Estimated by a model fitted to DFT

We ran ML-predicted r²SCAN+rVV10 on a film of AgMg(110) on TiO<sub>2</sub>(110) (brookite type) (remark: this method failed a lab check: a work of adhesion's change between two substrates) and found that its work of separation is 1.32 J/m^2.
When RuP<sub>2</sub>(010)/ScAl<sub>3</sub>C<sub>3</sub>(0001) is calculated with ML-predicted r²SCAN+rVV10, the work of separation is 1.66 J/m^2.
When Ir<sub>4</sub>Si<sub>5</sub>(001)/SrBr<sub>2</sub>(100) is calculated with ML-predicted r²SCAN+rVV10 (remark: this method failed a lab check: work of separation), the work of separation is 0.65 J/m^2.
When NbAs(101)/Cu(100) is calculated with ML-predicted r²SCAN+rVV10, the work of separation is 2.7 J/m^2.
We ran ML-predicted r²SCAN+rVV10 on Au(111)/Ta(111) and found that its work of separation is 4.3 J/m^2.
We ran ML-predicted r²SCAN+rVV10 on Pm-3m SrMnO3(100) on P4/mmm TlAlF4(001) and found that its work of separation is 0.75 J/m^2.
When trigonal Si<sub>3</sub>N<sub>4</sub>(10-10)/NaMgF<sub>3</sub>(001) is calculated with ML-predicted r²SCAN+rVV10, the work of separation is 2.29 J/m^2.
We ran ML-predicted r²SCAN+rVV10 on VRh<sub>3</sub>(100)/ZrS(001) and found that its work of separation is 2.51 J/m^2.
When AgAlTe<sub>2</sub>(110)/Sb<sub>2</sub>Te<sub>2</sub>Se(0001) is calculated with ML-predicted r²SCAN+rVV10, the work of separation is 0.21 J/m^2.
We ran ML-predicted r²SCAN+rVV10 on a film of Mg(0001) on cuprite-type Cu<sub>2</sub>O(111) (remark: this method failed a lab check: a work of adhesion's change between two substrates) and found that its work of separation is 2.34 J/m^2.
We ran ML-predicted r²SCAN+rVV10 on Cr<sub>2</sub>AlC(0001)/Sr<sub>4</sub>As<sub>2</sub>O(101) (remark: this method failed a lab check: work of separation) and found that its work of separation is 1.76 J/m^2.
When Au(111)/ThS<sub>2</sub>(001) is calculated with ML-predicted r²SCAN+rVV10 (remark: this method failed a lab check: work of separation), the work of separation is 1.02 J/m^2.
We ran ML-predicted r²SCAN+rVV10 on a film of Pt(111) on CrB-type NbB(111) (remark: this method has passed no lab check, and failed one on pairs that react) and found that its work of separation is 4.94 J/m^2.
When Nb<sub>3</sub>S<sub>4</sub>(11-20)/Cu<sub>3</sub>Al(001) is calculated with ML-predicted r²SCAN+rVV10, the work of separation is 1.08 J/m^2.
When WS<sub>2</sub>(0001)/NaI(100) is calculated with ML-predicted r²SCAN+rVV10, the work of separation is 0.22 J/m^2.
We ran ML-predicted r²SCAN+rVV10 on Ru<sub>4</sub>Si<sub>3</sub>(001)/Bi<sub>2</sub>GeO<sub>5</sub>(110) (remark: this method failed a lab check: work of separation) and found that its work of separation is 1.84 J/m^2.